# Output of a DFT surrogate for possibly hypothetical materials (not first-principles results)

With ML-r2SCAN+U, we obtain for Ba4CoRe2O12 (space group R-3m) a mean electron effective mass of 2.26 m_e.